Please note that all values here are machine-learned estimates of the indicated method's results, not actual calculations or measurements. Some random noise has been added.

According to ML-estimated HSE06, the binding energy (separated minus paired, all defects neutral) for an extra Co atom between lattice sites paired with Mn at an interstitial site at nearest-neighbour distance in InP (F-43m) equals 2.0 eV.
Evaluating the pairwise binding energy for Na on the In sublattice and one Mo atom in an interstitial position in adjacent positions in the In0.5Ga0.5As, with In and Ga in alternate (001) planes (the real alloy is mostly random) lattice (remark: all defects neutral) with ML-estimated HSE06 gives 1.82 eV.
The ML-estimated HSE06 functional places the neutral complex binding energy for one La atom in place of a host Mo atom and Cl on the Se sublattice in adjacent positions in the monolayer MoSe2 lattice at 2.0 eV.
For HfZrO4 (Pc) with a single Cu atom replacing Zr sitting right next to an extra Ti atom between lattice sites, we find the ML-estimated HSE06 defect-pair binding energy (all species neutral, positive for attraction) to be about 7.49 eV.
The value we adopt for the ML-estimated HSE06 association energy (energy released on pairing, with all species neutral) of the nearest-neighbour pair of an extra Na atom on the monolayer and one Sc atom adsorbed on the sheet in monolayer MoS2 is about 1.09 eV.
Evaluating the neutral binding energy (referenced to the two isolated neutral defects, positive if pairing is favoured) for Al2O3 (R-3c) containing Re substituting for Al and the Li-on-Al substitution as nearest neighbours with ML-estimated HSE06 gives 3.0 eV.
Density functional theory with ML-estimated HSE06 puts the defect-defect binding energy for S at an interstitial site with Be at a site normally held by Zn as its nearest neighbour in zinc-blende ZnS (remark: all defects neutral) at 0.7 eV.
Going by ML-estimated HSE06, the neutral-state binding energy for substitutional vanadium on the W site with a single Cr adatom as its nearest neighbour in monolayer WSe2 should be 2.32 eV.
The ML-estimated HSE06 binding energy (separated minus paired, all defects neutral) for one Ag atom in an interstitial position as a nearest neighbour of interstitial Ag in Si2N2O (Cmc21) is 0.8 eV.
We consider N at an interstitial site in the first coordination shell of substitutional B on the In site in zinc-blende InP, for which the ML-estimated HSE06 binding energy (energy released when two neutral defects form a neutral pair) is 1.9 eV.
With exchange and correlation described by ML-estimated HSE06, the neutral-state binding energy for a complex of the Se-on-As substitution and an interstitial Cr atom at nearest-neighbour separation in In0.5Ga0.5As, with In and Ga in alternate (001) planes (the real alloy is mostly random) is 0.53 eV.
Modelling Co at an interstitial site with Li at a site normally held by Y as its nearest neighbour in bixbyite Y2O3 with ML-estimated HSE06, one finds that the pair binding strength (energy by which the neutral pair lies below its separate neutral constituents) is about 6.25 eV.
Going by ML-estimated HSE06, the pair binding strength (energy by which the neutral pair lies below its separate neutral constituents) for monoclinic HfO2 with one Li atom in place of a host Hf atom sitting right next to interstitial Sc should be 8.4 eV.
For the binding energy (separated minus paired, all defects neutral) of the nearest-neighbour configuration of a single Si atom replacing Mo and an extra Zr atom between lattice sites in MoS2 (P63/mmc), ML-estimated HSE06 yields 1.88 eV.
Turning to substitutional Bi on the Ga site directly beside Pd substituting for Ga in InGaAs2 (P-4m2), the ML-estimated HSE06 complex binding energy (sum of the two neutral formation energies minus that of the neutral pair) amounts to about 0.7 eV.
The entry for a defect pair in SrTiO3 (I4/mcm) with an empty Sr lattice site next to the Sn_Ti substitutional defect records the ML-estimated HSE06 binding energy (drop in energy from two distant neutral defects to one neutral pair) as 0.0 eV.
